Machine-learning estimates, not calculations

crystal & symmetry & case & method & remark & result \\
\hline
alpha-quartz silicon(IV) oxide & P3$_{2}$21 & Li-Ga pair (Li$_\text{i}$–Ga$_\text{O}$) & surrogate HSE06 & - & binding energy (energy cost of separating the pair) for Fermi level in the middle of the gap 1.46 eV \\
ZrN & Fm-3m & Hf migration by the vacancy mechanism, rock-salt, on N's site, paired with a vacancy of N & surrogate r2SCAN & - & migration barrier 4.1 eV \\
hafnium zirconate (HfZrO$_{4}$) & Pc & La-Cd pair (La$_\text{Hf}$–Cd$_\text{Hf}$), ordered mixed crystal & ML-HSE06 & shallow levels aren't counted & transition level ε(+/2+) measured from the VBM 0.24 eV \\
2H-moly disulfide & - & Re-In pair (Re$_\text{Mo}$–In$_\text{Mo}$) & estimated HSE06 & - & binding energy (energy cost of separating the pair) for Fermi level at the valence band maximum 0.43 eV \\
α-aluminum(III) oxide & R$\bar{3}$c & P-Cl pair (P$_\text{O}$–Cl$_\text{O}$) & estimated HSE06 & shallow levels aren't counted & transition level ε(0/+) measured from the VBM 3.3 eV \\
wurtzite AlN & P63mc & Sr on Al's site next to interstitial O & ML-estimated HSE06 & - & binding energy (energy cost of separating the pair) for (Sr$_\text{Al}$-O$_\text{i}$)$^{2+}$ formed from Sr$_\text{Al}^{+}$ + O$_\text{i}^{+}$ 0.9 eV \\
zircon (ZrSiO$_{4}$) & - & La-Be pair (La$_\text{Zr}$–Be$_\text{Zr}$) & ML-HSE06 & - & binding energy (energy cost of separating the pair) for Fermi level in the middle of the gap -0.18 eV \\
4H-carborundum & P6$_{3}$mc & vacancy-Si pair (V$_\text{C}$–Si$_\text{C}$) & ML-HSE06 & - & binding energy (energy cost of separating the pair) for (Si$_\text{C}$-V$_\text{C}$)$^{2-}$ formed from Si$_\text{C}^{0}$ + V$_\text{C}^{2-}$ 1.37 eV \\